trigonal Ni2Fe2CsI3Cl8 (space group #156), temperature: 300 K; ML-r2SCAN+U; phonon frequency below which 50% of the heat is carried: 32.4 cm-1
rhombohedral YSb3Se6 (space group #166), temperature: 300 K; ML-r2SCAN+rVV10; phonon frequency below which 50% of the heat is carried: 28.9 cm-1